Formula, Functional, Unrelaxed work of separation W_sep [J m-2]
Fe(110) contact to single-layer MoTe2, ML-r2SCAN+rVV10, 1.43